The (01-11) surface of Ca2CdGe2As2P2 [P3m1] (from the bulk band edges) was studied in ML-r²SCAN, where its ionization potential (IP) equals 3.91 eV.
an InGeTe$_{3}$(10$\bar{1}$1) slab [P$\bar{3}$1m, trigonal] (from the bulk band edges) was studied in ML-HSE06, where its ionization potential (IP) equals 5.56 eV.